Surrogate-model predictions

Formula, Functional, Remark, Result
CaMg2Sb2(0001)/Ge(110), surrogate r2SCAN+rVV10, -, work of interfacial separation 0.94 J/m^2
P63/mmc Ru(0001) on Cmc21 Gd3GaO6(110), surrogate r2SCAN+rVV10, this method failed a lab check: work of separation, work of interfacial separation 1.44 J/m^2
Cu(001)/scheelite-type SrMoO4(112) interface, surrogate r2SCAN+rVV10, this method failed a lab check: a work of adhesion's change between two substrates, work of separation (WoS) 0.83 J/m^2
Sn(101)/InVO4(010), surrogate r2SCAN+rVV10, this method failed a lab check: work of separation, work of interfacial separation 1.06 J/m^2
ZrC(100)/Li(110), surrogate r2SCAN+rVV10, -, work of interfacial separation 1.43 J/m^2
Pm-3m TiRu(100) on Pm-3m HfRu(100), surrogate r2SCAN+rVV10, -, work of interfacial separation 5.57 J/m^2
I-4 Zr3Te(110) on Pnma Ni3B(010), surrogate r2SCAN+rVV10, -, work of interfacial separation 5.26 J/m^2
MgH2(100)/ZnSe(110), surrogate r2SCAN+rVV10, -, work of interfacial separation 0.64 J/m^2
Ta2O5(110)/cubic GaN(110), surrogate r2SCAN+rVV10, -, work of interfacial separation 1.42 J/m^2
Ta(100)/CuAu(001), surrogate r2SCAN+rVV10, -, work of interfacial separation 4.33 J/m^2
P-6m2 WC(10-10) on Fm-3m PbSe(111), surrogate r2SCAN+rVV10, this method failed a lab check: work of separation, work of interfacial separation 0.98 J/m^2
CuInTe2(110)/hexagonal CdSe(11-20), surrogate r2SCAN+rVV10, -, work of interfacial separation 0.26 J/m^2
Pa-3 CuS2(110) on R-3m KErS2(10-14), surrogate r2SCAN+rVV10, this method failed a lab check: work of separation, work of interfacial separation 0.61 J/m^2
NbIr(101)/La10Si8O3(10-10), surrogate r2SCAN+rVV10, -, work of interfacial separation 3.13 J/m^2
Zr5Al3C(10-10)/TlInTe2(110), surrogate r2SCAN+rVV10, this method failed a lab check: work of separation, work of interfacial separation 1.86 J/m^2
Pt3Ge(112)/Ag(111), surrogate r2SCAN+rVV10, -, work of interfacial separation 2.5 J/m^2